Surrogate-model predictions for real and hypothetical materials

We ran ML-r2SCAN+rVV10 with HSE06 band edges on Pm-3m SrTiO3(100) on R3m Ga3PO7(11-20) and found that its band offset VBM(SrTiO3) − VBM(Ga3PO7) is 1.1 eV.

When R-3m CdCl2(0001) on Cmcm MgTi2O5(001), fit 2 is calculated with ML-r2SCAN+rVV10 with HSE06 band edges, the band offset VBM(CdCl2) − VBM(MgTi2O5) is -2.1 eV.

When the InSb(111)A (F-43m)/HfSiO4(100) (I41/amd) heterointerface is calculated with ML-r2SCAN+rVV10 with HSE06 band edges, the band offset VBM(InSb) − VBM(HfSiO4) is 4.9 eV.

When the LiB3O5(210) (Pna21)/ZnF2(100) (P42/mnm) heterointerface is calculated with ML-r2SCAN+rVV10 with HSE06 band edges, the band offset VBM(LiB3O5) − VBM(ZnF2) is 1.0 eV.

When I4/mmm La2O2Te(101) on Pm-3m CsHgF3(110), fit 4 is calculated with ML-r2SCAN+rVV10 with HSE06 band edges, the band offset VBM(La2O2Te) − VBM(CsHgF3) is 2.0 eV.

When the Si3N4(10-10) (P31c)/RuSb2(101) (Pnnm) heterointerface is calculated with ML-r2SCAN+rVV10 with HSE06 band edges, the band offset VBM(Si3N4) − VBM(RuSb2) is -1.7 eV.

We ran ML-r2SCAN+rVV10 with HSE06 band edges on P3121 GeO2(10-10) on Pnma Ca2Sn(101) and found that its band offset VBM(GeO2) − VBM(Ca2Sn) is -4.6 eV.

We ran ML-r2SCAN+rVV10 with HSE06 band edges on F-43m InP(100) on I4/mmm Sr2TiO4(001) and found that its band offset VBM(InP) − VBM(Sr2TiO4) is 2.3 eV.

When the Cu2HgGeS4(110) (I-42m)/MgAl2Se4(0001) (R-3m) heterointerface is calculated with ML-r2SCAN+rVV10 with HSE06 band edges, the band offset VBM(Cu2HgGeS4) − VBM(MgAl2Se4) is -0.4 eV.

We ran ML-r2SCAN+rVV10 with HSE06 band edges on the Cr2O3(01-12) (R-3c)/BiPO4(10-10) (P3121) heterointerface and found that its band offset VBM(Cr2O3) − VBM(BiPO4) is 1.2 eV.

When Pm-3m TlCl(110) on Pmc21 AlInN2(100) [wurtzite (11-20)] is calculated with ML-r2SCAN+rVV10 with HSE06 band edges, the band offset VBM(TlCl) − VBM(AlInN2) is -0.5 eV.

When I222 Ag2BaSnSe4(010) on R-3m Sb2Te3(0001) is calculated with ML-r2SCAN+rVV10 with HSE06 band edges, the band offset VBM(Ag2BaSnSe4) − VBM(Sb2Te3) is -0.1 eV.

We ran ML-r2SCAN+rVV10 with HSE06 band edges on the SrMg2As2(10-11) (P-3m1)/ZnTe(110) (F-43m) heterointerface and found that its band offset VBM(SrMg2As2) − VBM(ZnTe) is 0.3 eV.

When Fm-3m KI(100) on P63/mmc MoSe2(0001) is calculated with ML-r2SCAN+rVV10 with HSE06 band edges, the band offset VBM(KI) − VBM(MoSe2) is -0.7 eV.

When P21 Te2O5(001) on Fd-3m Si(100), fit 3 is calculated with ML-r2SCAN+rVV10 with HSE06 band edges, the band offset VBM(Te2O5) − VBM(Si) is -2.3 eV.

We ran ML-r2SCAN+rVV10 with HSE06 band edges on the MgI2(0001) (P-3m1)/CuInSe2(103) (I-42d) heterointerface and found that its band offset VBM(MgI2) − VBM(CuInSe2) is -1.2 eV.

When Fm-3m PbTe(100) on P41212 SiO2(100) is calculated with ML-r2SCAN+rVV10 with HSE06 band edges, the band offset VBM(PbTe) − VBM(SiO2) is 3.7 eV.

We ran ML-r2SCAN+rVV10 with HSE06 band edges on the SrCO3(001) (Pnma)/Ba3V2O8(0001) (R-3m) heterointerface and found that its band offset VBM(SrCO3) − VBM(Ba3V2O8) is 0.0 eV.

We ran ML-r2SCAN+rVV10 with HSE06 band edges on the K3AuO(100) (Pm-3m)/Ga2AsP(001) (P-4m2) [zincblende (100)] heterointerface and found that its band offset VBM(K3AuO) − VBM(Ga2AsP) is -0.4 eV.

We ran ML-r2SCAN+rVV10 with HSE06 band edges on the AgInO2(01-12) (R-3m)/KI(100) (Fm-3m) heterointerface and found that its band offset VBM(AgInO2) − VBM(KI) is 0.5 eV.

We ran ML-r2SCAN+rVV10 with HSE06 band edges on R-3c LaAlO3(10-14) on P4/nmm BaHfN2(001) and found that its band offset VBM(LaAlO3) − VBM(BaHfN2) is -4.0 eV.

When the MnF2(100) (P42/mnm)/SnO2(110) (P42/mnm) heterointerface is calculated with ML-r2SCAN+rVV10 with HSE06 band edges, the band offset VBM(MnF2) − VBM(SnO2) is 0.9 eV.

We ran ML-r2SCAN+rVV10 with HSE06 band edges on P63mc CdSe(10-10) on P-4m2 AlInP2(100) [zincblende (110)] and found that its band offset VBM(CdSe) − VBM(AlInP2) is -0.2 eV.

We ran ML-r2SCAN+rVV10 with HSE06 band edges on Fm-3m Ba2MgWO6(100) on Fm-3m MgO(100) and found that its band offset VBM(Ba2MgWO6) − VBM(MgO) is -0.5 eV.

We ran ML-r2SCAN+rVV10 with HSE06 band edges on the GeTe(100) (Fm-3m)/Gd3NbO7(010) (Cmcm) heterointerface (remark: 4f levels left out) and found that its band offset VBM(GeTe) − VBM(Gd3NbO7) is 2.9 eV.

We ran ML-r2SCAN+rVV10 with HSE06 band edges on the BaMoO4(001) (I41/a)/Cs2Se3(010) (Cmc21) heterointerface and found that its band offset VBM(BaMoO4) − VBM(Cs2Se3) is -3.0 eV.

We ran ML-r2SCAN+rVV10 with HSE06 band edges on the Cu2ZnGeTe4(001) (I-4)/InP(110) (F-43m) heterointerface and found that its band offset VBM(Cu2ZnGeTe4) − VBM(InP) is 0.7 eV.

We ran ML-r2SCAN+rVV10 with HSE06 band edges on the Sr2TiO4(110) (I4/mmm)/CuGaS2(110) (I-42d) heterointerface and found that its band offset VBM(Sr2TiO4) − VBM(CuGaS2) is -2.3 eV.

We ran ML-r2SCAN+rVV10 with HSE06 band edges on the MnS(100) (Fm-3m)/Ba2PCl(01-12) (R-3m) heterointerface, lattice match 2 and found that its band offset VBM(MnS) − VBM(Ba2PCl) is -0.6 eV.

We ran ML-r2SCAN+rVV10 with HSE06 band edges on the Si(100) (Fd-3m)/CaPtO3(110) (Cmcm) heterointerface and found that its band offset VBM(Si) − VBM(CaPtO3) is 0.7 eV.

We ran ML-r2SCAN+rVV10 with HSE06 band edges on the KMgF3(100) (Pm-3m)/TaON(100) (P21/c) heterointerface and found that its band offset VBM(KMgF3) − VBM(TaON) is -2.8 eV.

When Fm-3m Mg2Si(111) on Cmc21 Si2N2O(110) is calculated with ML-r2SCAN+rVV10 with HSE06 band edges, the band offset VBM(Mg2Si) − VBM(Si2N2O) is 2.9 eV.